Within ML-r2SCAN, a Pt₃W/amorphous ZrO₂ gate stack (remark: a learned potential made the glass; this method failed a lab check) is found to have an effective gate work function φ_m,eff of 4.72 eV.

Within ML-r2SCAN, intermetallic Zr₂Zn₆Pd₂Pt₅ (P2/c) (remark: without LO-TO splitting) is found to have a highest optical phonon frequency at Γ of 247 cm-1.

Within ML-HSE06, N vacancy in C11H10N2 (P-1) (remark: further charges may be stable) is found to have a (0/+1) defect level above the top of the valence band of 0.31 eV.

Within ML-HSE06 on a learned potential's paths, Se hopping between interstitial positions in barium molybdenum selenide (Ba₄Mo₃Se₇) (Fm3̄m) (path: the easiest) is found to have a migration energy of 0.61 eV.